All results below come from a machine-learned surrogate that estimates what the named method would give; none is a calculation or measurement. Some random noise has been added.

Property: binding energy (neutral pair from neutral constituents, > 0 is attractive); system: a vacancy–boron defect pair (Vac(O)–B(Ga)) in monoclinic gallium(III) oxide; ML-predicted HSE value: about 0.9 eV.
The ML-predicted HSE data give the E_bind (positive means attraction) for neutral defects for the platinum-nickel pair (Pt_Zn–Ni_i) in zinc telluride as 1.40 eV.
Next is a layer of W(110) on a substrate of RhSi(001) with 0.83 ML of sulfur sandwiched between them (remark: not checked against measurements), where ML-predicted r²SCAN puts the relaxed adhesion energy (work per area to split the interface, minimized over which surface keeps the impurity) at 0.5 J m-2.
ML-predicted r²SCAN predicts the relaxed work of separation for Bi(0001)/baddeleyite-structured ZrO$_{2}$(001) with 3.7e14 hydrogen atoms per square centimetre between film and substrate (remark: not checked against measurements) to be about 0.2 J m-2.
Within ML-predicted HSE, the binding energy Eb (positive = bound) for neutral pair from neutral constituents for the tungsten-copper pair (W_i–Cu_i) in monoclinic ZrO2 comes to 0.0 eV.
This section concerns a substitutional tin atom at the buried interface of Pt$_{2}$Si-covered Si(110) (remark: an idealized interface), whose interfacial segregation energy (energy at the preferred interface site, taking the semiconductor interior as zero) in ML-predicted r²SCAN is -0.5 eV.
In this work, the binding energy (positive if they attract) (between neutral defects) for a Zn dopant on a Ga site neighboring a Se dopant on a P site in 3C-GaP at the ML-predicted HSE level is 2.3 eV.
In the ML-predicted r²SCAN description of In(101) deposited over chlorine at 10.7 atoms per nm² on Nb-ended Nb$_{2}$AlC(0001) (remark: not checked against measurements), the work of separation (relaxed, with the impurity staying on whichever surface gives the lower energy) is 0.05 J m-2.
